Read every value below as a machine-learned estimate of what the stated method would give, not as a calculation or measurement. Some random noise has been added.

The ML-HSE06 number for the neutral-state binding energy of the Al-on-Ge substitution with a single F interstitial as its nearest neighbour in SiGe, ordered as zinc blende (the real alloy is random) is 1.4 eV.
In ML-HSE06, the defect-defect binding energy associated with the Zn_i defect as a nearest neighbour of the Co interstitial in Ge (remark: all defects neutral) is 1.32 eV.
With the ML-HSE06 functional, the binding energy (cost of moving the two defects far apart, all species neutral) for the nearest-neighbour pair of the B interstitial and a substitutional C atom in Ge (Fd-3m) works out to 2.3 eV.
This section concerns the defect in Si made by adding the W_i defect to the Sb4V cluster, whose sequential binding energy (energy with which the preformed neutral cluster holds one further neutral interstitial) in ML-HSE06 is about 1.4 eV.
In the ML-HSE06 description of a single Mo interstitial added to the BV cluster in silicon, the interstitial trapping energy (energy before capture minus energy after, neutral charge states throughout) is about 3.55 eV.
In this work, the neutral-state binding energy for a single Zn interstitial immediately neighbouring As substituting for Ge in germanium at the ML-HSE06 level is 0.6 eV.
The value we adopt for the ML-HSE06 defect-defect binding energy of a complex of Au at a site normally held by Si and interstitial Nb at nearest-neighbour separation in silicon (remark: all defects neutral) is 2.1 eV.
[ML-HSE06] The interstitial binding energy (relative to the existing neutral cluster and a distant neutral interstitial, positive if bound) for one Ru atom in an interstitial position attached to a monovacancy with three Se substituted in its first shell in Si (Fd-3m) is about 1.51 eV.
The entry for a single Pt interstitial held at the vacancy-centred Si3V cluster in Ge records the ML-HSE06 interstitial detachment energy (cost of moving the added interstitial far from the cluster, all species neutral) as about 4.97 eV.
In the ML-HSE06 description of one Ag atom in an interstitial position added to a cluster of three Bi substituted next to a vacancy in silicon, the capture energy (drop in energy on adding one neutral interstitial to the neutral cluster) is 1.9 eV.
Going by ML-HSE06, the total neutral-cluster binding energy for a single S3SiV defect in Ge (Fd-3m) should be 6.6 eV.
If ML-HSE06 is used for one Cl atom in an interstitial position directly beside substitutional Ag in Si, the resulting pair binding energy (energy of the isolated neutral defects minus that of the neutral pair) is about 1.56 eV.
